According to ML-r2SCAN+rVV10 with HSE06 band edges, the tetragonal dititanium nitride (110)/tetragonal Ba₂ZrO₄ (001) contact (remark: this method failed a lab check) has an electron barrier of 0.19 eV.
At the ML-r2SCAN+rVV10 with HSE06 band edges level, the 3C-Ag (111)/orthorhombic beryllium silicon nitride (100) contact (remark: this method failed a lab check) shows an electron barrier of 3.92 eV.
According to ML-r2SCAN+rVV10 with HSE06 band edges, the WC-type zirconium monotelluride (101̄0)/cubic gallium antimonide (110) contact (remark: this method failed a lab check) has an electron barrier of 0.55 eV.
At the ML-r2SCAN+rVV10 with HSE06 band edges level, the L12 NbRh₃ (100)/cubic rubidium fluoride (100) contact, lattice match 2 (remark: this method failed a lab check) shows an electron barrier of 1.02 eV.
At the ML-r2SCAN+rVV10 with HSE06 band edges level, the monoclinic Nb₂Se₃ (101̄)/cubic ScPtSb (110) contact (remark: this method failed a lab check) shows an electron barrier of 0.90 eV.
At the ML-r2SCAN+rVV10 with HSE06 band edges level, the hexagonal zirconium (0001)/tetragonal bismuth oxyselenide (112) contact (remark: this method failed a lab check) shows an electron barrier of -0.61 eV.
According to ML-r2SCAN+rVV10 with HSE06 band edges, Pnma PtSi(011) on Fm-3m LaN(100) (remark: this method failed a lab check) has an electron barrier of -0.51 eV.
According to ML-r2SCAN+rVV10 with HSE06 band edges, the cubic cobalt disilicide (110)/NaCl-type lithium iodide (100) contact (remark: this method failed a lab check) has an electron barrier of 3.10 eV.
At the ML-r2SCAN+rVV10 with HSE06 band edges level, P4/nmm Ta2Se(001) on Fm-3m KCl(100) (remark: this method failed a lab check) shows an electron barrier of 3.17 eV.
At the ML-r2SCAN+rVV10 with HSE06 band edges level, the tetragonal PdHg (101)/wurtzite-derived Zn₂PN₃ (100) contact (remark: this method failed a lab check) shows an electron barrier of 2.59 eV.
At the ML-r2SCAN+rVV10 with HSE06 band edges level, the orthorhombic tungsten ditelluride (001)/orthorhombic barium chloride (100) contact (remark: this method failed a lab check) shows an electron barrier of 2.80 eV.
According to ML-r2SCAN+rVV10 with HSE06 band edges, the 3C-Ag (111)/palmierite-type barium orthovanadate (011̄2) contact (remark: this method failed a lab check) has an electron barrier of 1.54 eV.
According to ML-r2SCAN+rVV10 with HSE06 band edges, the cubic FeNi₃ (100)/chalcopyrite CaGeN₂ (001) contact (remark: this method failed a lab check) has an electron barrier of 2.33 eV.
At the ML-r2SCAN+rVV10 with HSE06 band edges level, the bct indium (110)/orthorhombic perovskite barium titanate (100) contact (remark: this method failed a lab check) shows an electron barrier of 0.20 eV.
At the ML-r2SCAN+rVV10 with HSE06 band edges level, the tantalum nitride (101̄0) [P6̄m2]/triclinic HZO (001) [baddeleyite (001)] contact (remark: this method failed a lab check) shows an electron barrier of 2.16 eV.
At the ML-r2SCAN+rVV10 with HSE06 band edges level, the orthorhombic AuSn₄ (010)/cubic rubidium chloride (100) contact (remark: this method failed a lab check) shows an electron barrier of 2.98 eV.
At the ML-r2SCAN+rVV10 with HSE06 band edges level, Pm-3m SrHg(110) on Pnma Sr2Ge(001) (remark: this method failed a lab check) shows an electron barrier of 0.42 eV.
According to ML-r2SCAN+rVV10 with HSE06 band edges, the cubic YPd₃ (111)/orthorhombic zinc chloride (010) contact (remark: this method failed a lab check) has an electron barrier of 1.76 eV.
At the ML-r2SCAN+rVV10 with HSE06 band edges level, the orthorhombic Hf₃AlN (001)/hexagonal aluminum nitride (0001)B contact, lattice match 3 (remark: this method failed a lab check) shows an electron barrier of 1.64 eV.
At the ML-r2SCAN+rVV10 with HSE06 band edges level, the trigonal tantalum hemicarbide (0001)/tetragonal Cu₂CdSiTe₄ (001) contact (remark: this method failed a lab check) shows an electron barrier of 0.78 eV.
According to ML-r2SCAN+rVV10 with HSE06 band edges, Pm-3m CuAu3(110) on P3221 SiO2(01-11) (remark: this method failed a lab check) has an electron barrier of 4.07 eV.
According to ML-r2SCAN+rVV10 with HSE06 band edges, the rhombohedral titanium(III) oxide (0001)/orthorhombic cesium peroxide (011) contact (remark: this method failed a lab check) has an electron barrier of 1.78 eV.
At the ML-r2SCAN+rVV10 with HSE06 band edges level, the orthorhombic yttrium monosilicide (111)/tetragonal platinum(II) sulfide (101) contact (remark: this method failed a lab check) shows an electron barrier of 0.68 eV.
According to ML-r2SCAN+rVV10 with HSE06 band edges, P63/mmc Ti(0001) on P63/mmc BaAgSb(10-10) (remark: this method failed a lab check) has an electron barrier of 0.51 eV.